Surrogate-model predictions

formula & case & method & result \\
\hline
rhombohedral LaAlO3 & As substituting for O paired with Hf replacing an Al atom & surrogate HSE06 & neutral complex dissociation energy 3.15 eV \\
zinc-blende CdTe & Ru in interstitial configuration with charge +2 & ML-predicted r2SCAN & migration enthalpy 0.85 eV \\